Estimates from a network trained on simulations.

Crystal, Symmetry, System, Method, Remark, (+/0) CTL above the VBM [eV]
BiSc3O6, Ia-3, interstitial Sc, ML-DD-RSH-CAM, further charges may be stable, 3.28
ordoñezite (zinc antimonate), -, tungsten dopant on an antimony site, ML-DD-RSH-CAM, further charges may be stable, 3.51
yttrium oxide fluoride, R-3, hydrogen interstitial, ML-hybrid DFT (HSE06), further charges may be stable, 4.11
copper aluminum dioxide, R-3m, cobalt dopant on a copper site, ML-r²SCAN with HSE06 band edges, further charges may be stable, 1.03
LiNbO2, P63/mmc, F on O's site, ML-hybrid DFT (HSE06), further charges may be stable, 1.30
AgLi2PS4, Pmn21, magnesium dopant on a lithium site, ML-hybrid DFT (HSE06), further charges may be stable, 2.95
Li2MgGeS4, Pmn21, lanthanum dopant on a lithium site, ML-r²SCAN with HSE06 band edges, further charges may be stable, 2.54
zinc carbodiimide, I-42d, thulium dopant on a zinc site, ML-DD-RSH-CAM, further charges may be stable; 4f levels left out, 4.73
Sr2ZnPtO5, Cmc21, zinc-site vacancy, ML-r²SCAN with HSE06 band edges, further charges may be stable, 0.53
Li4RhF7, F-43m, vanadium dopant on a rhodium site, ML-hybrid DFT (HSE06), further charges may be stable, 1.68
AlGaSnGeP2, P-1, sulfur dopant on a phosphorus site, ML-hybrid DFT (HSE06), further charges may be stable, 1.04
RaGeO3, P-1, antimony dopant on a germanium site, ML-r²SCAN with HSE06 band edges, further charges may be stable, 3.15
NiTi4O10, I41/a, titanium interstitial, ML-r²SCAN with HSE06 band edges, further charges may be stable, 2.23
lanthanum orthotantalate, C2/c, tantalum interstitial, ML-hybrid DFT (HSE06), further charges may be stable, 4.53
BaTe, Fm-3m, Te vacancy, ML-DD-RSH-CAM, further charges may be stable, 2.58
Mg2Zn3SiSeS5, P21, hydrogen dopant on a sulfur site, ML-hybrid DFT (HSE06), further charges may be stable, 1.17
Li4BaP2, R-3m, V on Li's site, ML-hybrid DFT (HSE06), further charges may be stable, 1.17
Rb3KFe2O8, P-3m1, iron on the potassium site, ML-DD-RSH-CAM, further charges may be stable, 4.37
mercurous tellurite, P21/c, chlorine dopant on an oxygen site, ML-hybrid DFT (HSE06), further charges may be stable, 2.12
chalcopyrite silver indium ditelluride, -, indium on the tellurium site, ML-DD-RSH-CAM, further charges may be stable, 0.73
calcium metatantalate, C2/m, lanthanum dopant on a calcium site, ML-hybrid DFT (HSE06), further charges may be stable, 5.19
Ca3MoO6, R-3, oxygen-site vacancy, ML-r²SCAN with HSE06 band edges, further charges may be stable, 3.69
Ca6LaAl3Bi2O18, P-6m2, nitrogen dopant on an oxygen site, ML-r²SCAN with HSE06 band edges, further charges may be stable, 1.01
Na2LiGaAs2, Cmce, As on Li's site, ML-r²SCAN with HSE06 band edges, further charges may be stable, 0.69
La2Ag2O2TeS, P4mm, tellurium-site vacancy, ML-hybrid DFT (HSE06), further charges may be stable, 0.58
iridium disulphide, Pnma, chlorine dopant on a sulfur site, ML-hybrid DFT (HSE06), further charges may be stable, 1.00
Na2PtH6, Fm-3m, praseodymium dopant on a sodium site, ML-r²SCAN with HSE06 band edges, further charges may be stable; 4f levels left out, 4.24
Bi2Si2O7, C2/m, fluorine dopant on an oxygen site, ML-r²SCAN with HSE06 band edges, further charges may be stable, 2.72
Zn2NI, Pbca, nitrogen on the zinc site, ML-DD-RSH-CAM, further charges may be stable, 1.64
KCuPdS5, P21/m, fluorine dopant on a sulfur site, ML-r²SCAN with HSE06 band edges, further charges may be stable, 0.43
Ag2MgGeS4, I-4, Sb on Ge's site, ML-r²SCAN with HSE06 band edges, further charges may be stable, 1.42
ZnTa2O6, Pbcn, Al on Zn's site, ML-hybrid DFT (HSE06), further charges may be stable, 4.54